Estimates from a network trained on simulations for materials that may not exist (not simulated directly)

Task: estimate the ML-r2SCAN result for amorphous Fe$_{62}$Si$_{15}$P$_{12}$C$_{11}$ (at.%) (remark: a learned potential made the glass).
Answer: average bond length d$_{avg}$ 2.477 angstrom

Task: estimate the ML-r2SCAN+rVV10 result for amorphous Al$_{30}$Si$_{41}$Se$_{29}$ (at.%) (remark: a learned potential made the glass).
Answer: average bond length d$_{avg}$ 2.385 angstrom

Task: estimate the ML-r2SCAN result for amorphous Ti$_{75}$Zr$_{25}$ (at.%) (remark: a learned potential made the glass).
Answer: average bond length d$_{avg}$ 2.962 angstrom

Task: estimate the ML-r2SCAN+rVV10 result for amorphous Sb62La38 oxide (remark: a learned potential made the glass).
Answer: average bond length d$_{avg}$ 2.251 angstrom

Q: What does ML-r2SCAN+rVV10 give for amorphous (Bi$_2$O$_3$)$_{0.642}$(La$_2$O$_3$)$_{0.193}$(SiO$_2$)$_{0.165}$ (remark: a learned potential made the glass)?
A: The average bond length d$_{avg}$ is 2.281 angstrom.

Task: estimate the ML-r2SCAN+rVV10 result for amorphous (Al$_2$O$_3$)$_{0.282}$(HfO$_2$)$_{0.551}$(SrO)$_{0.167}$ (remark: a learned potential made the glass).
Answer: average bond length d$_{avg}$ 2.081 angstrom

Q: What does ML-r2SCAN+rVV10 give for amorphous Bi46Ge30Co19Mg5 oxide (remark: a learned potential made the glass)?
A: The average bond length d$_{avg}$ is 2.106 angstrom.

Q: What does ML-r2SCAN+rVV10 give for amorphous Hf$_{0.82}$Si$_{0.14}$P$_{0.04}$O$_{1.419}$N$_{0.4}$ (remark: a learned potential made the glass)?
A: The average bond length d$_{avg}$ is 2.062 angstrom.

Q: What does ML-r2SCAN+rVV10 give for amorphous (WO$_3$)$_{0.77}$(La$_2$O$_3$)$_{0.149}$(TiO$_2$)$_{0.08}$ (remark: a learned potential made the glass)?
A: The average bond length d$_{avg}$ is 2.073 angstrom.

Task: estimate the ML-r2SCAN+rVV10 result for amorphous Si$_{0.93}$Zr$_{0.07}$O$_{1.634}$N$_{0.244}$ (remark: a learned potential made the glass).
Answer: average bond length d$_{avg}$ 1.672 angstrom

Task: estimate the ML-r2SCAN result for amorphous Fe$_{65}$Mo$_{22}$Si$_{13}$ (at.%) (remark: a learned potential made the glass).
Answer: average bond length d$_{avg}$ 2.642 angstrom

Task: estimate the ML-r2SCAN+rVV10 result for amorphous (In$_2$O$_3$)$_{0.77}$(SiO$_2$)$_{0.142}$(WO$_3$)$_{0.088}$ (remark: a learned potential made the glass).
Answer: average bond length d$_{avg}$ 2.112 angstrom

Task: estimate the ML-r2SCAN+rVV10 result for amorphous (In$_2$O$_3$)$_{0.396}$(SnO$_2$)$_{0.388}$(Ga$_2$O$_3$)$_{0.097}$(SiO$_2$)$_{0.119}$ (remark: a learned potential made the glass).
Answer: average bond length d$_{avg}$ 2.071 angstrom

Task: estimate the ML-r2SCAN+rVV10 result for amorphous H32Zr59C9 at 1.892 g/cm³ (remark: a learned potential made the glass).
Answer: average bond length d$_{avg}$ 2.515 angstrom

Task: estimate the ML-r2SCAN result for amorphous Ca$_{13}$B$_{22}$P$_{65}$ (at.%) (remark: a learned potential made the glass).
Answer: average bond length d$_{avg}$ 2.412 angstrom

Q: What does ML-r2SCAN+rVV10 give for amorphous (PbO)$_{0.463}$(ZrO$_2$)$_{0.407}$(Nb$_2$O$_5$)$_{0.068}$(Al$_2$O$_3$)$_{0.062}$ (remark: a learned potential made the glass)?
A: The average bond length d$_{avg}$ is 2.193 angstrom.

Q: What does ML-r2SCAN+rVV10 give for amorphous (SiO$_2$)$_{0.667}$(La$_2$O$_3$)$_{0.333}$ (remark: a learned potential made the glass)?
A: The average bond length d$_{avg}$ is 2.203 angstrom.

Task: estimate the ML-r2SCAN result for amorphous Fe36P15Zr26Co23 (remark: a learned potential made the glass).
Answer: average bond length d$_{avg}$ 2.716 angstrom

Q: What does ML-r2SCAN+rVV10 give for amorphous Re$_9$Si$_{62}$B$_{29}$ (at.%, ρ = 2.651 g/cm³) (remark: a learned potential made the glass)?
A: The average bond length d$_{avg}$ is 2.118 angstrom.

Q: What does ML-r2SCAN+rVV10 give for amorphous C58H24Mg18 at 2.395 g/cm³ (remark: a learned potential made the glass)?
A: The average bond length d$_{avg}$ is 1.739 angstrom.

Task: estimate the ML-r2SCAN result for amorphous Co$_{62}$Fe$_7$Nb$_5$B$_{26}$ (at.%) (remark: a learned potential made the glass).
Answer: average bond length d$_{avg}$ 2.403 angstrom

Task: estimate the ML-r2SCAN+rVV10 result for amorphous As$_{42}$Te$_{11}$Se$_{47}$ (at.%) (remark: a learned potential made the glass).
Answer: average bond length d$_{avg}$ 2.472 angstrom

Q: What does ML-r2SCAN+rVV10 give for amorphous In$_{10}$Ge$_{33}$Se$_{57}$ (at.%) (remark: a learned potential made the glass)?
A: The average bond length d$_{avg}$ is 2.516 angstrom.

Task: estimate the ML-r2SCAN+rVV10 result for amorphous Se52Zn48 oxide (remark: a learned potential made the glass).
Answer: average bond length d$_{avg}$ 1.918 angstrom

Q: What does ML-r2SCAN+rVV10 give for amorphous (Nb$_2$O$_5$)$_{0.437}$(Y$_2$O$_3$)$_{0.241}$(La$_2$O$_3$)$_{0.107}$(ZrO$_2$)$_{0.214}$ (remark: a learned potential made the glass)?
A: The average bond length d$_{avg}$ is 2.169 angstrom.

Task: estimate the ML-r2SCAN+rVV10 result for amorphous Ge93O7 at 1.810 g/cm³ (remark: a learned potential made the glass).
Answer: average bond length d$_{avg}$ 2.409 angstrom

Task: estimate the ML-r2SCAN+rVV10 result for amorphous C77Si13N10 at 3.108 g/cm³ (remark: a learned potential made the glass).
Answer: average bond length d$_{avg}$ 1.597 angstrom

Task: estimate the ML-r2SCAN+rVV10 result for amorphous Sn$_8$Ge$_7$Se$_{69}$S$_{16}$ (at.%) (remark: a learned potential made the glass).
Answer: average bond length d$_{avg}$ 2.382 angstrom

Q: What does ML-r2SCAN+rVV10 give for amorphous (ZnO)$_{0.64}$(HfO$_2$)$_{0.25}$(ZrO$_2$)$_{0.11}$ (remark: a learned potential made the glass)?
A: The average bond length d$_{avg}$ is 2.038 angstrom.

Task: estimate the ML-r2SCAN result for amorphous Y$_{32}$Si$_{68}$ (at.%) (remark: a learned potential made the glass).
Answer: average bond length d$_{avg}$ 2.841 angstrom

Task: estimate the ML-r2SCAN+rVV10 result for amorphous Hf$_{0.46}$Y$_{0.37}$Mg$_{0.17}$O$_{0.91}$N$_{0.49}$ (remark: a learned potential made the glass).
Answer: average bond length d$_{avg}$ 2.189 angstrom

Task: estimate the ML-r2SCAN+rVV10 result for amorphous Ti$_{31}$Te$_{16}$S$_{53}$ (at.%) (remark: a learned potential made the glass).
Answer: average bond length d$_{avg}$ 2.409 angstrom